Predictions of a model fitted to DFT for materials that may not exist

At the ML-HSE06 with spin–orbit coupling level, the In0.625Ga0.375As0.125P0.875/GaAs heterojunction (substrate: In0.875Ga0.125As(110)) (remark: this method failed a lab check) shows a conduction-band offset (GaAs minus In0.625Ga0.375As0.125P0.875) of -0.2 eV.
At the ML-HSE06 with spin–orbit coupling level, the Mg0.625Hg0.375S/Zn0.25Mg0.75S0.6875Se0.3125 heterojunction (substrate: GaAs(110)) (remark: this method failed a lab check) shows a conduction-band offset (Zn0.25Mg0.75S0.6875Se0.3125 minus Hg0.375Mg0.625S) of 1.0 eV.
According to ML-HSE06 with spin–orbit coupling, the In0.0625Al0.9375As0.1875P0.8125/In0.5Ga0.5As0.5625Sb0.4375 heterojunction (substrate: InP(110)) (remark: this method failed a lab check) has a conduction-band offset (In0.5Ga0.5As0.5625Sb0.4375 minus In0.0625Al0.9375As0.1875P0.8125) of -0.1 eV.
According to ML-HSE06 with spin–orbit coupling, the Al0.1875In0.8125Sb/Zn0.4375Hg0.0625Mg0.5S heterojunction (substrate: CdTe(110)) (remark: this method failed a lab check) has a conduction-band offset (Zn0.4375Hg0.0625Mg0.5S minus In0.8125Al0.1875Sb) of -0.5 eV.
At the ML-HSE06 with spin–orbit coupling level, the Zn0.5625Cd0.4375S0.4375Se0.5625/Al0.6875In0.3125P heterojunction (substrate: InP(001)) (remark: this method failed a lab check) shows a conduction-band offset (In0.3125Al0.6875P minus Zn0.5625Cd0.4375S0.4375Se0.5625) of 0.3 eV.
At the ML-HSE06 with spin–orbit coupling level, Zn0.5Cd0.5Se/In0.625Al0.375As on InP(001) (remark: this method failed a lab check) shows a conduction-band offset (In0.625Al0.375As minus Zn0.5Cd0.5Se) of 0.1 eV.
At the ML-HSE06 with spin–orbit coupling level, the InP0.875As0.125/AlP0.3125As0.6875 heterojunction (substrate: InP(001)) (remark: this method failed a lab check) shows a conduction-band offset (AlAs0.6875P0.3125 minus InAs0.125P0.875) of 0.2 eV.
At the ML-HSE06 with spin–orbit coupling level, In0.875Ga0.125As/In0.6875Al0.3125As0.6875P0.3125 on GaSb(110) (remark: this method failed a lab check) shows a conduction-band offset (In0.6875Al0.3125As0.6875P0.3125 minus In0.875Ga0.125As) of 0.4 eV.
At the ML-HSE06 with spin–orbit coupling level, the ZnTe0.125S0.875/Zn0.875Hg0.125S heterojunction (substrate: GaAs(001)) (remark: this method failed a lab check) shows a conduction-band offset (Hg0.125Zn0.875S minus ZnS0.875Te0.125) of -0.3 eV.
According to ML-HSE06 with spin–orbit coupling, the GaSb0.625As0.375/GaSb heterojunction (substrate: GaSb(001)) (remark: this method failed a lab check) has a conduction-band offset (GaSb minus GaAs0.375Sb0.625) of 0.4 eV.
At the ML-HSE06 with spin–orbit coupling level, the In0.75Al0.25As0.875Sb0.125/AlSb0.5As0.5 heterojunction (substrate: InAs(001)) (remark: this method failed a lab check) shows a conduction-band offset (AlAs0.5Sb0.5 minus In0.75Al0.25As0.875Sb0.125) of 0.8 eV.
According to ML-HSE06 with spin–orbit coupling, the Ga0.5Al0.5As/Al0.875Ga0.125As0.75Sb0.25 heterojunction (substrate: GaP(001)) (remark: this method failed a lab check) has a conduction-band offset (Al0.875Ga0.125As0.75Sb0.25 minus Al0.5Ga0.5As) of -0.4 eV.